A fitted model's guesses for possibly hypothetical materials.

amorphous Hf-Zr-O-N (cation ratio Hf:Zr = 81:19, N/(N+O) = 0.5) | ML-r2SCAN+rVV10 (remark: a learned potential made the glass) | density: 9.27 g/cm³